# Learned estimates of DFT results for real and hypothetical materials

With ML-hybrid DFT (HSE06), we obtain for CaMgZr2Ta4O16 [C2/m] an electronic polarisability of 36.6 Å³ per formula unit.

Calculations on Na2Th4Sb3As3O24 [P2/m] with ML-DFT (r2SCAN) yield an electronic polarisability of 45.9 Å³ per formula unit.

Calculations on NiMg2O4 [P4_122] with ML-hybrid DFT (HSE06) yield an electronic polarisability of 8.9 Å³ per formula unit.

With ML-r2SCAN and r2SCAN+rVV10, we obtain for ZrRbSe3 [P-1] an electronic polarisability of 24.1 Å³ per formula unit.

Calculations on MnSO4F [P-1] with ML-hybrid DFT (HSE06) yield an electronic polarisability of 8.3 Å³ per formula unit.

Calculations on MgTiRhGa [F-43m] with ML-DFT (r2SCAN) yield an electronic polarisability of 12.2 Å³ per formula unit.

With ML-hybrid DFT (HSE06), we obtain for K5Na(I2O6)2Cl2 [P4/mnc] an electronic polarisability of 42.0 Å³ per formula unit.

Calculations on MnRa2B6O12 [R-3] with ML-hybrid DFT (HSE06) yield an electronic polarisability of 23.2 Å³ per formula unit.

Calculations on AgPF6 [R-3] with ML-DFT (r2SCAN) yield an electronic polarisability of 6.47 Å³ per formula unit.

With ML-hybrid DFT (HSE06), we obtain for YGd3O6 [R3] an electronic polarisability of 17.6 Å³ per formula unit.

With ML-hybrid DFT (HSE06), we obtain for KCO2N5 [P2_1/c] an electronic polarisability of 9.6 Å³ per formula unit.

With ML-hybrid DFT (HSE06), we obtain for Nb2FeOsSb2 [P-4m2] an electronic polarisability of 20.6 Å³ per formula unit.

Calculations on PtMoCa3Se3O14 [Cm] with ML-DFT (r2SCAN) yield an electronic polarisability of 35.9 Å³ per formula unit.

Calculations on CuRhAlO4 [P21] with ML-hybrid DFT (HSE06) yield an electronic polarisability of 10.1 Å³ per formula unit.

With ML-r2SCAN+U and PBEsol+U, we obtain for Pb5Ta6BaO21 [P-3m1] an electronic polarisability of 63.8 Å³ per formula unit.

Calculations on Sn2Sr3O7 [I4/mmm] with ML-hybrid DFT (HSE06) yield an electronic polarisability of 18.4 Å³ per formula unit.

Calculations on Ni3Nb2S8 [Pbam] with ML-hybrid DFT (HSE06) yield an electronic polarisability of 45.0 Å³ per formula unit.

Calculations on ZrNbWN5 [R-3m] with ML-DFT (r2SCAN) yield an electronic polarisability of 19.1 Å³ per formula unit.

Calculations on Ga2MgAs2O7 [R32] with ML-DFT (r2SCAN) yield an electronic polarisability of 17.6 Å³ per formula unit.

With ML-hybrid DFT (HSE06), we obtain for InBa2LiO4 [Pmmn] an electronic polarisability of 14.4 Å³ per formula unit.

With ML-hybrid DFT (HSE06), we obtain for Sr2MoO5 [C2/c] an electronic polarisability of 13.6 Å³ per formula unit.

With ML-DFT (r2SCAN), we obtain for Mg5BeN4 [Pmmn] an electronic polarisability of 15.0 Å³ per formula unit.

With ML-hybrid DFT (HSE06), we obtain for Rb2HgGeTe2S2 [Fmm2] an electronic polarisability of 36.7 Å³ per formula unit.

With ML-DFT (r2SCAN), we obtain for Sr4N2Se [Cmcm] an electronic polarisability of 25.5 Å³ per formula unit.